Predictions of a model fitted to DFT for possibly hypothetical materials:

Calculations on orthorhombic Ca2LaN4V in Pmn21 (temperature: 300) with ML-r2SCAN yield a r2SCAN-BTE orientationally averaged lattice thermal conductivity at 300 K in the isotopically pure limit of 6.2 W/m·K.
Calculations on monoclinic BaCs2S5Ti in P21 (temperature: 300) with ML-r2SCAN yield a r2SCAN-BTE orientationally averaged lattice thermal conductivity at 300 K in the isotopically pure limit of 0.45 W/m·K.
With ML-r2SCAN, we obtain for rhombohedral sodium yttrium sulfide (NaYS2) in R-3m (at 300 K) a lattice thermal conductivity without isotope scattering of 4.7 W/m·K.
Calculations on hexagonal SbSeSi in P-6 (at 300 K) with ML-r²SCAN+rVV10 yield a lattice thermal conductivity without isotope scattering of 6.3 W/m·K.
With ML-r²SCAN+U, we obtain for monoclinic FeMnO6Si2 in C2/c (at 300 K) a lattice thermal conductivity without isotope scattering of 4.6 W/m·K.
Calculations on Er2OS2 in P21/c (at 300 K) with ML-r2SCAN yield a lattice thermal conductivity without isotope scattering of 3.8 W/m·K.
With ML-r2SCAN, we obtain for triclinic Na3O22Sr2Te3Zn3 in P1 (at 300 K) a lattice thermal conductivity without isotope scattering of 1.55 W/m·K.
With ML-r2SCAN, we obtain for trigonal F6PdSn in P-31c (at 300 K) a lattice thermal conductivity without isotope scattering of 4.5 W/m·K.
With ML-r²SCAN+rVV10, we obtain for triclinic Al2O11Sn4 in P-1 a r2SCAN-BTE orientationally averaged lattice thermal conductivity at 300 K in the isotopically pure limit of 15.1 W/m·K.
With ML-r2SCAN, we obtain for monoclinic FORh in P21/c (at 300 K) a lattice thermal conductivity without isotope scattering of 29.3 W/m·K.
With ML-r2SCAN, we obtain for Cs2NaP3O6S3 in P-4 (at 300 K) a lattice thermal conductivity without isotope scattering of 0.54 W/m·K.
With ML-r2SCAN, we obtain for SrMg(SO4)2 in R-3 (at 300 K) a lattice thermal conductivity without isotope scattering of 2.22 W/m·K.
Calculations on orthorhombic Ga3NbO9Sb2 in Pcca with ML-r2SCAN yield a r2SCAN-BTE orientationally averaged lattice thermal conductivity at 300 K in the isotopically pure limit of 2.88 W/m·K.
With ML-r²SCAN+rVV10, we obtain for MgCdSb4 in P21 (at 300 K) a lattice thermal conductivity without isotope scattering of 2.30 W/m·K.
With ML-r²SCAN+U, we obtain for trigonal F6NiSn in P-31c (at 300 K) a lattice thermal conductivity without isotope scattering of 6.6 W/m·K.
With ML-r²SCAN+rVV10, we obtain for monoclinic H14AuC16N5Cl2O4 in C2/c (at 300 K) a lattice thermal conductivity without isotope scattering of 1.18 W/m·K.
Calculations on triclinic Ba3Nb3NiO33Sb11 in P1 (at 300 K) with ML-r2SCAN yield a lattice thermal conductivity without isotope scattering of 1.55 W/m·K.
With ML-r2SCAN, we obtain for C20H26O16Zn2 in P-1 (at 300 K) a lattice thermal conductivity without isotope scattering of 1.81 W/m·K.
Calculations on triclinic Ba3Ce2Pd6Se14Zr in P1 (at 300 K) with ML-r2SCAN yield a lattice thermal conductivity without isotope scattering of 0.59 W/m·K.
Calculations on monoclinic BiKTe3Zn in P21/m (temperature: 300) with ML-r2SCAN yield a r2SCAN-BTE orientationally averaged lattice thermal conductivity at 300 K in the isotopically pure limit of 0.69 W/m·K.
Calculations on Al6ZnNi2Se12 in P213 with ML-r2SCAN yield a r2SCAN-BTE orientationally averaged lattice thermal conductivity at 300 K in the isotopically pure limit of 2.49 W/m·K.
Calculations on tetragonal CaCo2F8 in I422 (at 300 K) with ML-r2SCAN yield a lattice thermal conductivity without isotope scattering of 2.11 W/m·K.
With ML-r²SCAN+rVV10, we obtain for cubic LiMgSb in F-43m (at 300 K) a lattice thermal conductivity without isotope scattering of 11.2 W/m·K.
With ML-r²SCAN+rVV10, we obtain for LaTeBr in P4/nmm a r2SCAN-BTE orientationally averaged lattice thermal conductivity at 300 K in the isotopically pure limit of 3.4 W/m·K.
With ML-r2SCAN, we obtain for trigonal As2MgO6 in P-31m (at 300 K) a lattice thermal conductivity without isotope scattering of 19.6 W/m·K.
Calculations on monoclinic Ca8Nb4O53Ta14 in C2/m with ML-r2SCAN yield a r2SCAN-BTE orientationally averaged lattice thermal conductivity at 300 K in the isotopically pure limit of 3.4 W/m·K.
Calculations on trigonal magnesium selenate (MgSeO4) in P3121 with ML-r²SCAN+rVV10 yield a r2SCAN-BTE orientationally averaged lattice thermal conductivity at 300 K in the isotopically pure limit of 1.75 W/m·K.
Calculations on orthorhombic CsCuMo3O10 in Pna21 (at 300 K) with ML-r²SCAN+U yield a lattice thermal conductivity without isotope scattering of 1.02 W/m·K.
Calculations on Dy3Hf2ZrCl3O9 in C2/m with ML-r2SCAN yield a r2SCAN-BTE orientationally averaged lattice thermal conductivity at 300 K in the isotopically pure limit of 4.6 W/m·K.
Calculations on CdNiCoF6 in P-31c (at 300 K) with ML-r²SCAN+U yield a lattice thermal conductivity without isotope scattering of 5.0 W/m·K.
With ML-r²SCAN+rVV10, we obtain for cubic ordered Mg0.25Cd0.75Se in P-43m (at 300 K) a lattice thermal conductivity without isotope scattering of 4.8 W/m·K.
With ML-r2SCAN, we obtain for orthorhombic AgCaSSe2Y in Cmcm (at 300 K) a lattice thermal conductivity without isotope scattering of 1.28 W/m·K.